- MgTc36Si17C18 (P-6m2): ML-r2SCAN bulk modulus B0 288 GPa
- tetragonal InGaP2(112) [zincblende (110)]/orthorhombic SrBi2Ta2O9(100) heterointerface: ML-r2SCAN+rVV10 with HSE06 band edges ΔEv (InGaP2 relative to SrBi2Ta2O9) 2.5 eV
- Y3InO6 (P1): ML-r2SCAN+U and HSE06 optical dielectric constant 3.7
- (101) Li2MnGaN4 surface (I-4), from the bulk band edges: ML-r2SCAN ionization potential (IP) 4.8 eV
- BiVO4 (Cmcm): ML-HSE06 optical dielectric constant 4.5
- K2Mg2O3 (P21/c): ML-r2SCAN effective mass of holes 5 mₑ
- (116) PrNi2Si2 surface (I4/mmm): ML-r2SCAN work function 3.7 eV
- AgAsSe glass (atomic ratio Ag:As:Se = 46:31:23): ML-r2SCAN+rVV10 (remark: a learned potential made the glass) energy of formation from the elements 0.1 eV per atom
- Ba2TiSiP4 (I-4): ML-r2SCAN and r2SCAN+rVV10 static dielectric constant ε0 19
- MnInHfS3 (Cmcm): ML-HSE06 estimated band gap 0.0 eV
- Ta(110)/Re-terminated ReB2(0001): ML-r2SCAN+rVV10 (remark: this method failed a lab check) work of separation 5.7 J m⁻²
- La3YIr8 (R-3m): ML-r2SCAN, quasi-harmonic to first order average linear CTE at 300 K (r2SCAN) 8 10⁻⁶/K